Crystal; Symmetry; Functional; Remark; Result
orthorhombic Ca₂WO₅; Cmcm; ML-r2SCAN meta-GGA; -; predicted gap slope with log volume -0.58 eV
film of V₂AlC(0001) on MgMoN₂(10-12); -; ML-r²SCAN+rVV10 with HSE06 band edges; this method failed a lab check; hole barrier 0.15 eV
triclinic TaV₂O₆; P1; ML-r²SCAN+U; -; widest phonon gap 15 cm-1
triclinic GdTl₂AgCl₆; P-1; ML-r²SCAN + spin-orbit coupling; -; conduction spin splitting coefficient α 0.0000 eV Å